Crystal & Method & Remark & Result \\
\hline
LaGa$_2$ (0001) (P6/mmm)/Y$_2$Ti$_2$O$_7$ (100) (Fd-3m) stack & ML-r²SCAN+rVV10 & this method failed a lab check & work of separation 1.81 J/m² \\
GaAs$_{1-x}$Sb$_x$ (x = 0.9375)/AlSb heterojunction, coherently strained to (001)-oriented In$_{0.3125}$Ga$_{0.6875}$Sb & ML-HSE06 with spin–orbit coupling & this method failed a lab check & hole barrier from the first layer into the second 0.51 eV \\